# Properties predicted by machine learning for real and hypothetical materials (not calculations)

Q: What does ML-DFT (r2SCAN) give for LaNi2Al4Si in P4/nmm?
A: The reflectance at the local minimum of the reflection spectrum is 45 %.